These calculated values have been blurred a little, so none is exact.

What does approximate DFT-HSE06 give for the E_bind (neutral pair from neutral constituents, positive if bound) of S on C's site next to a vacancy of C in C (Fd-3m)? about 10.96 eV.
The interface segregation energy with respect to a bulk-like site in GaN for the In0.25Ga0.75N/GaN(0001) heterojunction with an interfacial H interstitial (2.85 x 10^14 cm^-2), according to approximate DFT-r2SCAN, is about -0.50 eV.
When a defect pair of a Sc atom occupying a Zr lattice site and a N atom occupying an O lattice site in monoclinic ZrO2 (remark: N_O–Sc_Zr(+4) may not be converged; the host may rearrange around N_O–Sc_Zr(+3)) is treated with approximate DFT-HSE06, the transition level ε(4+/3+) measured down from the CBM is 3.68 eV.
The approximate DFT-r2SCAN E_m (3D) for the Cr–vacancy pair moving on the Ir sublattice in Ir is about 2.63 eV.
Question: For C diffusing interstitially in cubic Y3Al5O12 (Ia-3d, garnet, q=+4), what is the E_m (3D) in approximate DFT-r2SCAN? Answer: 2.45 eV.
